Surrogate-model predictions

formula; symmetry; system; theory; binding energy (positive if they attract) (Cl_N(+2) + F_i(-1) → Cl_N–F_i(+1)) [eV]
wurtzite GaN; P63mc; Cl on N's site next to interstitial F; ML-predicted HSE06 hybrid DFT; 1.39